Estimates, from a fitted model

# ML-estimated energy gap [eV]; ML-estimated melting point [K]; ML-estimated bulk modulus [GPa]; ML-estimated formation energy [eV/at.]
Cu1.9Bi0.1O (Pn-3m) is 2.2, 1400, 107, -0.59
monoclinic O3PZn (C2/m) is 5.9, 1217, 93, -2.21
CsTmBaSe3 (cesium thulium barium selenide) is 2.9, 1663, 32.9, -2.09
TbAl0.85Sc0.15Te3 (terbium aluminum scandium telluride) is 0.9, 1275, 37.6, -1.16
CsEuGeS4 is 1.8, 1166, 24.9, -1.40
Ba0.94Cd0.06CO3 is 5.6, 1371, 52, -2.49
Cl4Co2H3Na3O12 is 3.9, 595, 31.6, -0.84
O1.25S0.75V is 0.69, 1314, 73, -1.93
Li2MoAs4SO17 is 3.2, 886, 40.9, -1.63
LiScS16F6 is 2.5, 487, 12.9, -0.93
In0.85Ga0.15As (indium gallium arsenide) is 0.50, 1165, 61, -0.30
Yb2CdS3.76Te0.24 is 2.4, 1691, 68, -1.71
Br2O11Sm8 is 4.8, 2343, 105, -3.66
La0.97Tb0.03P (lanthanum terbium phosphide) is 0.47, 2237, 84, -1.74
Ta0.5Hf0.35N0.65O1.5 is 2.5, 1997, 186, -2.56
orthorhombic BiCl2KS (Cmcm) is 1.8, 776, 24.0, -1.26
CsTl3Se2 (cesium thallium selenide) is 1.1, 815, 16.3, -0.63
Sb2.39As0.61S2 is 1.1, 840, 36.8, -0.22
Sm0.2Gd0.8InO3 is 4.2, 2112, 163, -2.87
Fe2O3Pr2S2 is 1.7, 1846, 98, -2.34
PbTa2V2O10.45S0.55 is 2.3, 1526, 84, -2.51
Cd2InCuS4 (cadmium indium copper sulfide) is 1.6, 1382, 62, -0.68
Hg0.2Mg0.8Se (mercury magnesium selenide) is 2.2, 1419, 49.6, -1.19
BaFe3O13P3 is 2.4, 1397, 81, -2.41
tetragonal La8.5Nd1.5Se14O (I41/acd) is 1.9, 1797, 70, -2.36
tetragonal Ag2CaGeSe4 (I-42m) is 1.4, 1077, 41.6, -0.72
In0.92Sb1.08Te0.015 is 0.33, 722, 46.1, -0.12
B0.78Ga0.22As is 1.8, 1646, 122, -0.12
LaZnP0.28As0.72O is 1.5, 1862, 80, -2.04
K2Hg0.8Ni0.2O2 (potassium mercury nickel oxide) is 2.1, 956, 35.5, -1.23
MgGeP2 is 2.1, 1318, 71, -0.41
Ba2AlBr7 (barium aluminum bromide) is 5.6, 844, 18.4, -2.16